Surrogate-model predictions

At the ML-predicted HSE06 level, the copper–germanium complex (Cu_Ga–Ge_Ga) in beta-gallia [C2/m] (remark: shallow levels aren't counted) shows a (2+/+) charge transition level below the CBM of 3.93 eV.

At the ML-estimated HSE06 level, the chromium–potassium complex (Cr_i–K_i) in sapphire (aluminium oxide) (remark: shallow levels aren't counted) shows a (2+/+) charge transition level below the CBM of 3.38 eV.

According to estimated HSE06, the cadmium–phosphorus complex (Cd_Si–P_Si) in 3C-carborundum (remark: shallow levels aren't counted) has a (+/0) charge transition level below the CBM of 2.02 eV.

According to estimated HSE06, the fluorine–magnesium complex (F_O–Mg_Ti) in anatase (titania) (remark: shallow levels aren't counted) has a (2+/+) charge transition level below the CBM of 2.98 eV.